compound & symmetry & method & estimated E$_{g}$ [eV] \\
\hline
Ag$_{3}$InHfO$_{5}$ & Cm, monoclinic & ML-DFT-HSE06 & 2.10 \\